# A fitted model's guesses for possibly hypothetical materials (not simulated directly)

When an oxygen-on-hydrogen substitution (OH) in C$_{8}$H$_{5}$N$_{5}$ in Pbca (at the defect's most favorable μ limit) is calculated with ML-r2SCAN with HSE06 band edges (remark: further charges may be stable), the energy of defect formation with the Fermi level at the gap centre is 1.7 eV.

We ran ML-r2SCAN with HSE06 band edges on a europium-on-chlorine substitution (EuCl) in CsClF$_{6}$ in R$\bar{3}$m (at the defect's most favorable μ limit) (remark: further charges may be stable) and found that its energy of defect formation with the Fermi level at the gap centre is 1.5 eV.

We ran ML-r2SCAN with HSE06 band edges on a chromium-on-lanthanum substitution (CrLa) in LaSiBO$_{5}$ in P3$_{1}$ (at the defect's most favorable μ limit) (remark: further charges may be stable) and found that its energy of defect formation with the Fermi level at the gap centre is 2.1 eV.

When Se on Bi's site in Cs2Bi4Se7 in P21/m (in the growth that favours it most) is calculated with ML-r2SCAN with HSE06 band edges (remark: further charges may be stable), the energy of defect formation with the Fermi level at the gap centre is 1.0 eV.

When a gadolinium-on-bismuth substitution (GdBi) in Bi$_{12}$SnO$_{20}$ in I23 is calculated with an ML model of the study of a defect (r2SCAN, against HSE06's band edges) (remark: further charges may be stable), the defect formation energy E$_{f}$ (E$_{F}$ at midgap, most favorable chemical potentials) is 0.3 eV.

We ran ML-r2SCAN+rVV10 with HSE06 band edges on hydrogen at an interstitial site (H$_{i}$) in In$_{2}$AlSb$_{3}$ in I$\bar{4}$m2 (at the defect's most favorable μ limit) (remark: further charges may be stable) and found that its energy of defect formation with the Fermi level at the gap centre is 1.8 eV.

When a lithium-on-lead substitution (LiPb) in Pb$_{3}$ZrTi$_{2}$O$_{9}$ in Cm (at the defect's most favorable μ limit) is calculated with ML-r2SCAN with HSE06 band edges (remark: further charges may be stable), the energy of defect formation with the Fermi level at the gap centre is 0.3 eV.

We ran ML-r2SCAN+rVV10 with HSE06 band edges on S on Sc's site in Sc2Te2S in R-3m (in the growth that favours it most) (remark: further charges may be stable) and found that its energy of defect formation with the Fermi level at the gap centre is 2.6 eV.

We ran ML-r2SCAN+rVV10 with HSE06 band edges on a nitrogen-on-selenium substitution (NSe) in tin(IV) selenide in P2$_{1}$/c (at the defect's most favorable μ limit) (remark: further charges may be stable) and found that its energy of defect formation with the Fermi level at the gap centre is 3.1 eV.

We ran ML-r2SCAN with HSE06 band edges on a sodium-on-cadmium substitution (NaCd) in KCd$_{2}$GaO$_{4}$ in I$\bar{4}$2m (at the defect's most favorable μ limit) (remark: further charges may be stable) and found that its energy of defect formation with the Fermi level at the gap centre is 1.2 eV.

When interstitial nitrogen (N$_{i}$) in Ca$_{5}$Si$_{2}$N$_{6}$ in C2/c (at the defect's most favorable μ limit) is calculated with ML-r2SCAN with HSE06 band edges (remark: further charges may be stable), the energy of defect formation with the Fermi level at the gap centre is 2.3 eV.

When hydrogen at an interstitial site (H$_{i}$) in Mg$_{2}$Ta$_{2}$Cd$_{2}$Se$_{9}$ in P1 is calculated with an ML model of the study of a defect (r2SCAN, against HSE06's band edges) (remark: further charges may be stable), the defect formation energy E$_{f}$ (E$_{F}$ at midgap, most favorable chemical potentials) is 0.9 eV.

We ran ML-r2SCAN+rVV10 with HSE06 band edges on a magnesium-on-copper substitution (MgCu) in Cu$_{3}$Ga$_{3}$Te$_{4}$Se$_{2}$ in C2 (at the defect's most favorable μ limit) (remark: further charges may be stable) and found that its energy of defect formation with the Fermi level at the gap centre is 0.8 eV.

When a cobalt-on-aluminum substitution (CoAl) in Ag$_{2}$Al$_{2}$Se$_{3}$S in C2 (at the defect's most favorable μ limit) is calculated with ML-r2SCAN with HSE06 band edges (remark: further charges may be stable), the energy of defect formation with the Fermi level at the gap centre is 0.4 eV.

When a magnesium-on-yttrium substitution (MgY) in yttrium(III) oxide in P$\bar{3}$m1 (at the defect's most favorable μ limit) is calculated with ML-r2SCAN with HSE06 band edges (remark: further charges may be stable), the energy of defect formation with the Fermi level at the gap centre is 0.0 eV.

We ran ML-r2SCAN+rVV10 with HSE06 band edges on interstitial zinc (Zn$_{i}$) in Hg$_{4}$ZnS$_{5}$ in I$\bar{4}$ (at the defect's most favorable μ limit) (remark: further charges may be stable) and found that its energy of defect formation with the Fermi level at the gap centre is 0.4 eV.